# Surrogate-model predictions for real and hypothetical materials (not simulated directly)

| Compound | Theory | Energy per unit interface area [J/m^2] |
|---|---|---|
| CaSn3 on In2AsP(110) | ML-r²SCAN | 0.0 |
| PtSi on InGaP2(110) | ML-r²SCAN | 0.7 |
| Hf2Au on top of AlGaN2(0001) | ML-r²SCAN | -0.1 |
| VPd3 on top of 4H-SiC(000-1) | ML-r²SCAN | 0.9 |
| Rh2Si on top of AlN(000-1) | ML-r²SCAN | 2.2 |
| Ti3Pt5 on top of BAs(001) | ML-r²SCAN | 1.1 |
| ZrGa2 on top of InGaP2(110) | ML-r²SCAN | 0.7 |
| EuSi2 on top of Si(111) | ML-r²SCAN | 0.7 |
| Fe3Si on 3C-SiC(110) | ML-r²SCAN | 3.1 |
| HfPd3 on top of GaAs(110) | ML-r²SCAN | 1.1 |
| Co on ZnO(10-10) | ML-r²SCAN | 2.5 |
| VNi2Ga on top of AlGaSb2(110) | ML-r²SCAN | 0.6 |
| Pd5B2 on AlSb(110) | ML-r²SCAN | -0.1 |
| Pd2Ga on top of 6H-SiC(000-1) | ML-r²SCAN | 1.5 |
| ScPd on top of β-Ga2O3(001) | ML-r²SCAN | -3.3 |
| AuZn on GaN(0001) | ML-r²SCAN | 1.1 |